Estimates, from a fitted model

For each compound: ML-estimated highest zone-center phonon frequency [cm^-1]; ML-estimated Debye temperature [kelvin]; ML-estimated Vickers hardness [GPa]; ML-estimated Young's modulus [GPa]
Sb<sub>2</sub>Pd<sub>3</sub>S<sub>8</sub> = 421 200 1.7 35.7
Rb<sub>2</sub>LiInI<sub>6</sub> = 228 110 0.77 14.7
Ca<sub>2</sub>FeWO<sub>6</sub> = 801 450 7.4 155
BaTi(GeO<sub>3</sub>)<sub>3</sub> = 940 440 7.1 127
K<sub>2</sub>Ga<sub>4</sub>MoO<sub>10</sub> = 939 370 5.2 83
Ga<sub>2</sub>CuO<sub>4</sub> = 725 520 10 194
Cs<sub>2</sub>SeBr<sub>6</sub> = 220 130 0.76 18.1
TlBH8O7 = 3533 310 1.2 38.3